{"formula": "LaScO3/PbZrO3 heterostructure grown on SrTiO3(001)", "xc": "an ML model of a dielectric-dependent hybrid + SOC", "remark": "this method failed a lab check", "ΔE_v (LaScO3 relative to PbZrO3) [eV]": -0.8}
{"formula": "Pt2Al2O7", "sg": "Fd-3m", "case": "temperature: 300 K", "xc": "ML-DFT-r2SCAN", "isotopically pure lattice thermal conductivity [W/mK]": 20}